Surrogate-model predictions

4H-SiC (P63mc), first-neighbour pair formed by a single Si atom replacing C and the C monovacancy by ML-HSE06 (remark: shallow levels aren't counted) -> -1/-2 level, VBM-referenced 2.74 eV
rutile TiO2, nearest-neighbor pair of interstitial H and Cl on the O site by ML-estimated HSE06 (remark: shallow levels aren't counted) -> (+4/+2) level measured from the valence band maximum 0.42 eV
monoclinic ZrO2, Y_Zr-Cr_i complex by estimated HSE06 (remark: shallow levels aren't counted) -> thermodynamic +3/+2 level above the valence band 0.2 eV
α-Al2O3, first-neighbour pair formed by an extra O atom between lattice sites and the Li_i defect by ML-estimated HSE06 (remark: shallow levels aren't counted) -> transition level above valence band (+2/+1) 0.73 eV
beta-Ga2O3 (C2/m), single Na atom replacing Ga as a nearest neighbour of one C atom in an interstitial position by surrogate HSE06 (remark: shallow levels aren't counted) -> position of the 0/-1 level above the VBM 3.37 eV
o-HfO2 (Pca21), complex of substitutional Sn on the Hf sublattice and Zr at a Hf site by ML-HSE06 (remark: shallow levels aren't counted) -> thermodynamic 0/-2 level above the valence band 4.64 eV